These calculated values have been blurred a little, so none is exact

1. monoclinic HfO2, N in place of one O atom next to a Cu_i interstitial: approximate HSE06 fixed-charge binding energy (q = 0) 1.05 eV